{"compound": "monoclinic CoSc2O4(100)", "space_group": "C2/c, No. 15", "system": "from the bulk band edges", "method": "ML-HSE", "ionization potential [eV]": 5.79}